However they are worded, all statements below give machine-learned estimates of the named method's results, not calculations or measurements. Some random noise has been added.

The ML-estimated DFT-HSE06 value of the binding energy (positive if they attract) (between neutral defects) for Ag on Si's site next to Cr on Si's site in diamond cubic Si (Fd-3m) is 0.8 eV.
Going by ML-estimated DFT-HSE06, the pairing energy for neutral defects (energy released on pairing) for N on Si's site next to Ru on Si's site in diamond cubic Si (Fd-3m) should be 1.9 eV.
ML-estimated DFT-r2SCAN puts the segregation energy per atom (most stable interface position minus a position inside the semiconductor) for Al at an interstitial site at the boundary between Ge(111) and a film of Zr2Rh (relaxed from COD 1524522) (remark: an idealized interface) at -2.7 eV.
[ML-estimated DFT-r2SCAN] The energy of segregation (dopant at the optimal interface site minus dopant in the semiconductor) for an interstitial Pt atom at the interface of Si(100) with an overlayer of V3Ir (relaxed from COD 1523683) (remark: an idealized interface) is -2.4 eV.
The ML-estimated DFT-HSE06 pair binding energy (energy of the isolated neutral defects minus that of the neutral pair) for one vanadium atom adsorbed on the sheet and an added Zr atom on top of the layer in adjacent positions in the ML MoTe2 lattice is about 1.93 eV.
The ML-estimated DFT-r2SCAN number for the segregation energy (final minus initial energy as the dopant leaves the semiconductor interior for the best interface site) of the NbNi3 (relaxed from COD 1522733)/Si(111) heterointerface hosting the Al interstitial (remark: an idealized interface) is about -2.3 eV.
What does ML-estimated DFT-HSE06 give for the binding energy (positive if they attract) (between neutral defects) of C on W's site next to O on S's site in 2H-WS2 (P63/mmc)? 0.3 eV.
Going by ML-estimated DFT-r2SCAN, the relaxed separation work (lower of the values for leaving the impurity on the film or on the substrate) for Al(111) deposited over a sheet density of 1.1e15 H atoms per cm² on V-terminated VB2(0001) (aluminium diboride structure) (remark: not checked against measurements) should be 1.13 J/m^2.
The predicted best-site segregation energy (interface minus semiconductor interior) for As at a site normally held by Si at the junction of VGe2 (CrSi2 type) and Si(111) (remark: an idealized interface), using ML-estimated DFT-r2SCAN, is about -1.2 eV.
Our ML-estimated DFT-HSE06 estimate of the pair binding energy for neutral pair from neutral constituents (positive = bound) for the Bᵢ-Ba_Si associate in Si is 3.4 eV.
Turning to Ba on Ti's site next to interstitial vanadium in anatase TiO2 (I41/amd), the ML-estimated DFT-HSE06 binding energy (positive if they attract) (between neutral defects) amounts to 4.8 eV.
